# Approximate values from a learned model for known or invented materials (not first-principles results)

* CaZn7(O2)8 (C2/c): ML-HSE06 predicted band gap 4.19 eV
* C30H26Cd3O16 (#82): ML-HSE06 predicted band gap 4.74 eV
* Sr4AgAuO6 (Cmcm): ML-HSE06 predicted band gap 3.06 eV
* InScF6 (R-3): ML-GW (G0W0@r2SCAN) predicted band gap 10.67 eV
* Bi24Sb2O41 (#16): ML-HSE06 predicted band gap 2.68 eV
* CsYZnTe3 (#63): ML-HSE06 predicted band gap 2.09 eV
* ordered GeTe0.5S0.5 (#166): ML-G0W0 with spin-orbit coupling predicted band gap 0.37 eV
* Mg3Bi2Se6 (#166): ML-HSE06 predicted band gap 1.33 eV
* InPtMnTaO6 (F-43m): ML-HSE06 predicted band gap 1.90 eV
* Sr3Ca2P10Pt5O40 (C2/m): ML-HSE06 predicted band gap 3.40 eV
* Y2RhIr3Si4 (P-4m2): ML-HSE06 predicted band gap 0.00 eV
* Cs3Be2F8 (R-3m): ML-HSE06 predicted band gap 0.00 eV
* NaSrMgGeN3 (C2/m): ML-HSE06 predicted band gap 3.14 eV
* Li4OF6 (R3m): ML-HSE06 predicted band gap 3.78 eV
* K2CoF5 (#47): ML-HSE06 predicted band gap 4.07 eV
* InPF6 (#166): ML-G0W0 with spin-orbit coupling predicted band gap 7.99 eV